Machine-learning estimates, not calculations

formula; symmetry; system; functional; remark; result
HfO2; Pca21; V_O-mediated N_O diffusion, polar orthorhombic, net charge 0; surrogate r2SCAN meta-GGA; -; migration barrier 2 eV
diamond cubic Si; Fd-3m; Ag on Si's site next to interstitial Cr; ML-predicted HSE06 hybrid DFT; shallow levels aren't counted; (0/+) level's depth below the conduction band minimum 0.73 eV
tetragonal SrTiO3; -; Mo_Ti-Ta_Ti pair; ML-HSE06 hybrid DFT; shallow levels aren't counted; (+/2+) level relative to the valence band maximum 3.03 eV
hexagonal GaN; -; C_Ga-Y_Ga pair; estimated HSE06 hybrid DFT; shallow levels aren't counted; (0/+) level relative to the valence band maximum 3.04 eV
monoclinic ZrO2; -; La_Zr-Li_i pair; estimated HSE06 hybrid DFT; -; E_bind (energy cost of separating the pair) for La_Zr′ + Li_i• ⇌ (La_Zr-Li_i)× 0.34 eV
rhombohedral LaAlO3; R-3c; Ag on La's site next to Mg on La's site; ML-predicted HSE06 hybrid DFT; -; E_bind (energy cost of separating the pair) for Fermi energy at the valence band edge 0.59 eV
bixbyite In2O3; -; pair made of In-site Zn and the vanadium interstitial; surrogate HSE06 hybrid DFT; -; E_bind (energy cost of separating the pair) for neutral defects 2.97 eV
wurtzite AlN; P63mc; As_N-Ga_Al pair; ML-HSE06 hybrid DFT; shallow levels aren't counted; (0/+) level relative to the valence band maximum 1.3 eV
α-quartz SiO2; P3221; Sb on Si's site next to interstitial Li; ML-estimated HSE06 hybrid DFT; -; E_bind (energy cost of separating the pair) for neutral defects 4.45 eV
ZrSiO4; I41/amd; N on O's site next to Ta on Zr's site; ML-predicted HSE06 hybrid DFT; -; E_bind (energy cost of separating the pair) for N_O× + Ta_Zr• ⇌ (N_O-Ta_Zr)• 0.18 eV
3C-SiC; -; Ta_C-Te_C pair; ML-HSE06 hybrid DFT; shallow levels aren't counted; (2+/3+) level relative to the valence band maximum 1.97 eV
HfZrO4; Pc; B on Hf's site next to In on Zr's site, an ordered alloy; ML-predicted HSE06 hybrid DFT; -; E_bind (energy cost of separating the pair) for B_Hf• + In_Zr′ ⇌ (B_Hf-In_Zr)× 1.09 eV
wurtzite BeO; P63mc; F on O's site next to S on O's site; ML-predicted HSE06 hybrid DFT; shallow levels aren't counted; (3−/−) level relative to the valence band maximum 8.84 eV
Ge; Fd-3m; diffusion of interstitial Ag, diamond-cubic, doubly positive; ML-estimated HSE06 hybrid DFT; -; migration barrier 0.49 eV
h-BN; P63/mmc; La_B-Cu_i pair; ML-HSE06 hybrid DFT; -; E_bind (energy cost of separating the pair) for neutral defects 1.63 eV
hexagonal La2O3; -; Hf_La-Ti_La pair; ML-HSE06 hybrid DFT; -; E_bind (energy cost of separating the pair) for Hf_La• + Ti_La• ⇌ (Hf_La-Ti_La)•• 0.28 eV
alpha-Al2O3; R-3c; Hf_Al-In_Al pair; ML-estimated HSE06 hybrid DFT; -; E_bind (energy cost of separating the pair) for neutral defects 0.44 eV
YF3; Pnma; diffusion of interstitial Sn, orthorhombic, net charge 0; ML-r2SCAN meta-GGA; -; migration barrier 0.7 eV
quartz-type GeO2; -; Hf_Ge-Zn_Ge pair; ML-estimated HSE06 hybrid DFT; -; E_bind (energy cost of separating the pair) for Hf_Ge× + Zn_Ge′ ⇌ (Hf_Ge-Zn_Ge)′ 0.52 eV
β-Ga2O3; C2/m; Sc on Ga's site next to interstitial Na; estimated HSE06 hybrid DFT; -; E_bind (energy cost of separating the pair) for Fermi energy at the conduction band edge 0.07 eV
c-BAs; -; P_B-V_B pair; estimated HSE06 hybrid DFT; -; E_bind (energy cost of separating the pair) for P_B•• + V_B′ ⇌ (P_B-V_B)• 1.52 eV
YOF; R-3m; diffusion of interstitial Ti, rhombohedral, net charge +4; ML-estimated r2SCAN meta-GGA; -; migration barrier 2.02 eV
C; Fd-3m; Al on C's site next to Pd on C's site; ML-estimated HSE06 hybrid DFT; shallow levels aren't counted; (3−/2−) level relative to the valence band maximum 5.05 eV
Si2N2O; Cmc21; vacancy of N next to a vacancy of O; ML-estimated HSE06 hybrid DFT; -; E_bind (energy cost of separating the pair) for V_N• + V_O× ⇌ (V_N-V_O)• 0.41 eV
cubic Sc2O3; Ia-3; N on O's site next to interstitial Fe; ML-predicted HSE06 hybrid DFT; -; E_bind (energy cost of separating the pair) for N_O• + Fe_i•• ⇌ (N_O-Fe_i)••• 0.64 eV
TiO2; P42/mnm; diffusion of interstitial H, rutile, singly negative; ML-predicted HSE06 hybrid DFT; -; migration barrier 0.72 eV
Y2O3; Ia-3; diffusion of interstitial Cu, bixbyite, doubly positive; ML-r2SCAN meta-GGA; -; migration barrier 0.89 eV
2H-WS2; -; In_W-Ta_W pair; surrogate HSE06 hybrid DFT; -; E_bind (energy cost of separating the pair) for Fermi energy at the conduction band edge -1.05 eV
zincblende Si0.5Ge0.5; F-43m; Cu_i-Ge_i pair, long-range-ordered alloy; surrogate HSE06 hybrid DFT; -; E_bind (energy cost of separating the pair) for Fermi energy at the conduction band edge 0.82 eV
ZnO; P63mc; diffusion of interstitial Si, wurtzite, net charge 0; ML-predicted HSE06 hybrid DFT; -; migration barrier 0.96 eV
HfSiO4; I41/amd; Cu on Hf's site next to F on O's site; ML-predicted HSE06 hybrid DFT; -; E_bind (energy cost of separating the pair) for Cu_Hf× + F_O• ⇌ (Cu_Hf-F_O)• 0.8 eV
β-Si3N4; P63/m; Be on Si's site next to a vacancy of Si; ML-predicted HSE06 hybrid DFT; shallow levels aren't counted; (0/+) level relative to the valence band maximum 0.27 eV